Calculated results with some random noise added

Compound  Space group  Case  Functional  Remark  Result
2H-MoS2  P63/mmc  Cl on S's site next to O on S's site  approximate HSE06 hybrid DFT  -  (+/0) donor level above the valence band 0.87 eV
rutile titanium(IV) oxide  -  pair made of the H interstitial and Ti-site Nb (H_i–Nb_Ti)  approximate HSE06 hybrid DFT  sensitive to the host's soft mode  binding energy of the complex (isolated defects minus complex) for Fermi level at the host's own trapped electron's level -0.25 eV
rhombohedral lanthanum aluminum oxide  R-3c  diffusion of the Cl_O-Va_O complex, q = +3  approximate r2SCAN meta-GGA  The guest and the vacancy have formal charges of one sign, so they may repel, and be kept together only by the definition  migration energy (E_m) for three-dimensional transport 1.23 eV
Cu2O (dicopper oxide)  Pn-3m  pair made of Cu-site Mg and O-site Cl (MgCu–ClO)  approximate HSE06 hybrid DFT  Cl_O–Mg_Cu can rearrange into a lower defect  binding energy of the complex (isolated defects minus complex) for Cl_O[+] + Mg_Cu[+] → (Cl_O–Mg_Cu)[2+] -0.01 eV